## interface of LaxY1−xScO3 (x = 0.5) with SrSnxTi1−xO3 (x = 0.25), coherently strained to (001)-oriented NdGaO3
an ML model of a dielectric-dependent hybrid + spin-orbit coupling results
remark: this method failed a lab check
ΔEc (SrSn0.25Ti0.75O3 relative to La0.5Y0.5ScO3): -2.63 eV

## interface of BaxPb1−xTiO3 (x = 0.5) with LaInxLu1−xO3 (x = 0.5), coherently strained to (001)-oriented Sr0.5Pb0.5Zr0.5Ti0.5O3
an ML model of a dielectric-dependent hybrid + spin-orbit coupling results
remark: this method failed a lab check
ΔEc (LaIn0.5Lu0.5O3 relative to Ba0.5Pb0.5TiO3): 3.05 eV

## interface of BaHfxTi1−xO3 (x = 0.75) with KxNa1−xNbO3 (x = 0.5), coherently strained to (001)-oriented LaScO3
an ML model of a dielectric-dependent hybrid + spin-orbit coupling results
remark: this method failed a lab check
ΔEc (K0.5Na0.5NbO3 relative to BaHf0.75Ti0.25O3): -1.27 eV

## interface of SrHfxTi1−xO3 (x = 0.25) with PbSnO3, coherently strained to (001)-oriented Sr0.5Pb0.5Zr0.25Ti0.75O3
an ML model of a dielectric-dependent hybrid + spin-orbit coupling results
remark: this method failed a lab check
ΔEc (PbSnO3 relative to SrHf0.25Ti0.75O3): 0.02 eV

## interface of AgTaO3 with PbZrxTi1−xO3 (x = 0.25), coherently strained to (001)-oriented CaSnO3
an ML model of a dielectric-dependent hybrid + spin-orbit coupling results
remark: this method failed a lab check
ΔEc (PbZr0.25Ti0.75O3 relative to AgTaO3): -0.34 eV

## interface of Ba0.5Pb0.5Sn0.5Ti0.5O3 with KxNa1−xSbO3 (x = 0.5), coherently strained to (001)-oriented GdScO3
an ML model of a dielectric-dependent hybrid + spin-orbit coupling results
remark: this method failed a lab check
ΔEc (K0.5Na0.5SbO3 relative to Ba0.5Pb0.5Sn0.5Ti0.5O3): -2.76 eV

## β-Al0.5In0.25Ga1.25O3/β-Al0.5In0.5GaO3 on β-In0.25Ga1.75O3(010)
an ML model of a dielectric-dependent hybrid + spin-orbit coupling results
remark: this method failed a lab check
ΔEc (β-Al0.5In0.5GaO3 relative to β-Al0.5In0.25Ga1.25O3): -0.28 eV

## interface of LaScO3 with PbTiO3, coherently strained to (001)-oriented SrHf0.5Ti0.5O3
an ML model of a dielectric-dependent hybrid + spin-orbit coupling results
remark: this method failed a lab check
ΔEc (PbTiO3 relative to LaScO3): -2.77 eV